Properties predicted by machine learning for known or invented materials:

Crystal & Theory & Remark & Result \\
\hline
amorphous Si58Ta28Y14 oxynitride with 33% N & ML-HSE06 & a learned potential made the glass & predicted bandgap with tail states 3.62 eV \\
amorphous Ga–Ge–Se (14 at.% Ga, 37 at.% Ge and 49 at.% Se) & ML-r²SCAN+D3 & a learned potential made the glass & predicted band gap E$_g$ excluding band-tail states 1.54 eV \\
amorphous YMgSiO$_x$ (Y:Mg:Si = 50:29:21) & ML-HSE06 & a learned potential made the glass & predicted bandgap with tail states 5.18 eV \\
amorphous La-Si-Y-O-N (cation ratio La:Si:Y = 61:29:10, N/(N+O) = 0.33) & ML-r2SCAN & a learned potential made the glass & predicted bandgap with tail states 2.85 eV \\
amorphous As38Ga7S55 & ML-HSE06 & a learned potential made the glass & predicted band gap E$_g$ excluding band-tail states 2.39 eV \\
amorphous SiMgAlLaO$_x$ (Si:Mg:Al:La = 55:31:8:6) & ML-HSE06 & a learned potential made the glass & predicted bandgap with tail states 5.55 eV \\
amorphous Al51Ga49 oxynitride with 40% N & ML-HSE06 & a learned potential made the glass & predicted bandgap with tail states 3.42 eV \\
amorphous Mg58Si33Ti9 oxide & ML-HSE06 & a learned potential made the glass & predicted bandgap with tail states 4.70 eV \\
amorphous Ge28As28S44 & ML-HSE06 & a learned potential made the glass & predicted band gap E$_g$ excluding band-tail states 2.18 eV \\
amorphous Si-Sr-Mg-O-N (cation ratio Si:Sr:Mg = 79:18:3, N/(N+O) = 0.2) & ML-r2SCAN & a learned potential made the glass & predicted bandgap with tail states 3.60 eV \\
amorphous Ge–Si–Se–S (14 at.% Ge, 12 at.% Si, 35 at.% Se and 39 at.% S) & ML-HSE06 & a learned potential made the glass & predicted band gap E$_g$ excluding band-tail states 2.80 eV \\
amorphous SiLaTaO$_x$ (Si:La:Ta = 63:30:7) & ML-HSE06 & a learned potential made the glass & predicted bandgap with tail states 5.65 eV \\
amorphous Ge–As–Te (16 at.% Ge, 21 at.% As and 63 at.% Te) & ML-r²SCAN+D3 & a learned potential made the glass & predicted band gap E$_g$ excluding band-tail states 0.99 eV \\
amorphous Ge-Ti-O-N (cation ratio Ge:Ti = 81:19, N/(N+O) = 0.3) & ML-HSE06 & a learned potential made the glass & predicted bandgap with tail states 3.22 eV \\
amorphous SiTiMgO$_x$ (Si:Ti:Mg = 41:30:29) & ML-HSE06 & a learned potential made the glass & predicted bandgap with tail states 4.43 eV \\
amorphous As–Se–S (35 at.% As, 47 at.% Se and 18 at.% S) & ML-r²SCAN+D3 & a learned potential made the glass & predicted band gap E$_g$ excluding band-tail states 1.75 eV \\
amorphous Ga–Si–Te–Se (9 at.% Ga, 29 at.% Si, 5 at.% Te and 57 at.% Se) & ML-r²SCAN+D3 & a learned potential made the glass & predicted band gap E$_g$ excluding band-tail states 2.08 eV \\
amorphous Y-Si-Al-La-O-N (cation ratio Y:Si:Al:La = 48:31:15:6, N/(N+O) = 0.16) & ML-HSE06 & a learned potential made the glass & predicted bandgap with tail states 4.52 eV \\
amorphous Ta–Ge–Se (21 at.% Ta, 34 at.% Ge and 45 at.% Se) & ML-r²SCAN+D3 & a learned potential made the glass & predicted band gap E$_g$ excluding band-tail states 1.70 eV \\
amorphous Ge17Te63Se20 & ML-r²SCAN+D3 & a learned potential made the glass & predicted band gap E$_g$ excluding band-tail states 1.06 eV \\
amorphous Ge–Sb–Se–S (7 at.% Ge, 27 at.% Sb, 56 at.% Se and 10 at.% S) & ML-r²SCAN+D3 & a learned potential made the glass & predicted band gap E$_g$ excluding band-tail states 1.50 eV \\
amorphous AlSiTiO$_x$ (Al:Si:Ti = 72:23:5) & ML-HSE06 & a learned potential made the glass & predicted bandgap with tail states 4.63 eV \\
amorphous Sn40Y23Al19Sc18 oxide & ML-HSE06 & a learned potential made the glass & predicted bandgap with tail states 4.29 eV \\
amorphous Ge43Si12Se36S9 & ML-r²SCAN+D3 & a learned potential made the glass & predicted band gap E$_g$ excluding band-tail states 1.45 eV \\
amorphous Te–S (76 at.% Te and 24 at.% S) & ML-r²SCAN+D3 & a learned potential made the glass & predicted band gap E$_g$ excluding band-tail states 0.91 eV \\
amorphous Si-Sr-Al-O-N (cation ratio Si:Sr:Al = 65:27:8, N/(N+O) = 0.33) & ML-HSE06 & a learned potential made the glass & predicted bandgap with tail states 4.28 eV \\
amorphous Al–Sb–Se (14 at.% Al, 10 at.% Sb and 76 at.% Se) & ML-r²SCAN+D3 & a learned potential made the glass & predicted band gap E$_g$ excluding band-tail states 1.29 eV \\
amorphous Ge14Ga73Se13 & ML-r²SCAN+D3 & a learned potential made the glass & predicted band gap E$_g$ excluding band-tail states 1.59 eV \\
amorphous Ga–Si–Se–S (7 at.% Ga, 3 at.% Si, 12 at.% Se and 78 at.% S) & ML-HSE06 & a learned potential made the glass & predicted band gap E$_g$ excluding band-tail states 2.63 eV \\
amorphous SiScLaO$_x$ (Si:Sc:La = 69:23:8) & ML-HSE06 & a learned potential made the glass & predicted bandgap with tail states 5.72 eV \\
amorphous Sb–Te–S (40 at.% Sb, 56 at.% Te and 4 at.% S) & ML-HSE06 & a learned potential made the glass & predicted band gap E$_g$ excluding band-tail states 1.24 eV \\
amorphous Ga–Sb–Te–Se (14 at.% Ga, 2 at.% Sb, 41 at.% Te and 43 at.% Se) & ML-HSE06 & a learned potential made the glass & predicted band gap E$_g$ excluding band-tail states 1.41 eV \\